B6IrReTa [Ama2, orthorhombic]; ML-r2SCAN meta-GGA; shear modulus: 221 GPa
monolayer TiS3 on Ca2N; ML-r2SCAN+rVV10; unrelaxed work of separation: 2.9 J/m²
bilayer ZrS; ML-r2SCAN+rVV10 (remark: this method failed a lab check); work of separation: 0.48 J/m²
Sr (001) in contact with Li2CO3 (001); ML-r2SCAN+rVV10 with HSE06 band edges; electron barrier: 1.3 eV
Al2GaInO6 [Cm, monoclinic]; ML-HSE06, on the structure from r2SCANh; electronic permittivity in HSE06: 3.3
TaAl [Pmma], Al and Ta on each other's sites, charge: 0; ML-r2SCAN meta-GGA; energy to exchange two nearby atoms: 1.2 eV
Al35Sn2P35 [P3m1]; ML-HSE06 hybrid DFT; predicted band gap: 0.8 eV
CoPO4·H2O [C2/c, monoclinic]; ML-r2SCAN+U; formation energy: -1.7 eV/atom